Rb2SnS2 (P212121) was studied in ML-DFT (r2SCAN) (remark: without LO-TO splitting), where its ω_max(Γ) equals 324 cm^-1. Mn2VGa (Fm-3m) was studied in ML-DFT (r2SCAN) (remark: without LO-TO splitting), where its ω_max(Γ) equals 262 cm^-1. ordered Ga0.5Al1.5Te3 (P1) was studied in ML-DFT (r2SCAN) (remark: without LO-TO splitting), where its ω_max(Γ) equals 344 cm^-1. Pt2Si3 (P-3m1) was studied in ML-DFT (r2SCAN) (remark: without LO-TO splitting), where its ω_max(Γ) equals 369 cm^-1. Within ML-DFT (r2SCAN), Gd2MoO6 (I-42m) (remark: without LO-TO splitting) is found to have an ω_max(Γ) of 906 cm^-1. Within ML-DFT (r2SCAN), SrAl4O7 (C2/c) (remark: without LO-TO splitting) is found to have an ω_max(Γ) of 954 cm^-1. Within ML-r2SCAN+rVV10, Cu2HgSiS3Se (Cm) (remark: without LO-TO splitting) is found to have an ω_max(Γ) of 499 cm^-1. Sr2LuNbO6 (R-3m) was studied in ML-PBE0 (remark: without LO-TO splitting), where its ω_max(Γ) equals 853 cm^-1. Within ML-DFT (r2SCAN), LiY3I3O3 (P1) (remark: without LO-TO splitting) is found to have an ω_max(Γ) of 549 cm^-1. Within ML-DFT (r2SCAN), Ba2Sr9Ge9O29 (P4332) (remark: without LO-TO splitting) is found to have an ω_max(Γ) of 824 cm^-1. Within ML-DFT (r2SCAN), Rb3AuSe2 (R-3c) (remark: without LO-TO splitting) is found to have an ω_max(Γ) of 231 cm^-1. MnVSb2O8 (Cmmm) was studied in ML-r2SCAN+U (remark: without LO-TO splitting), where its ω_max(Γ) equals 770 cm^-1. Within ML-DFT (r2SCAN), K4GeO4 (P-1) (remark: without LO-TO splitting) is found to have an ω_max(Γ) of 710 cm^-1. Rb2TeAs2S2 (P-1) was studied in ML-HSEsol (remark: without LO-TO splitting), where its ω_max(Γ) equals 402 cm^-1. Ba6MnIn(TlO3)6 (Cm) was studied in ML-r2SCAN+U (remark: without LO-TO splitting), where its ω_max(Γ) equals 611 cm^-1. MgF2 (Cm) was studied in ML-PBEsol+U (remark: without LO-TO splitting), where its ω_max(Γ) equals 546 cm^-1. Ba3CoRuO6 (R-3) was studied in ML-DFT (r2SCAN) (remark: without LO-TO splitting), where its ω_max(Γ) equals 609 cm^-1. Tl4In2Ag9Se8O4 (P3) was studied in ML-DFT (r2SCAN) (remark: without LO-TO splitting), where its ω_max(Γ) equals 443 cm^-1. Ta3NiB3 (Cmcm) was studied in ML-DFT (r2SCAN) (remark: without LO-TO splitting), where its ω_max(Γ) equals 679 cm^-1. Within ML-DFT (r2SCAN), SrFeIrO6 (P-4) (remark: without LO-TO splitting) is found to have an ω_max(Γ) of 737 cm^-1. Within ML-DFT (r2SCAN), TaNiGa (F-43m) (remark: without LO-TO splitting) is found to have an ω_max(Γ) of 271 cm^-1. Ti9Si2SnTeC5 (P4/mmm) was studied in ML-DFT (r2SCAN) (remark: without LO-TO splitting), where its ω_max(Γ) equals 682 cm^-1. Within ML-DFT (r2SCAN), Li2CaZn4Ge3Se4S8 (C2/c) (remark: without LO-TO splitting) is found to have an ω_max(Γ) of 424 cm^-1. Within ML-r2SCAN+rVV10, (BF3)(PF3) (P21) (remark: without LO-TO splitting) is found to have an ω_max(Γ) of 1236 cm^-1.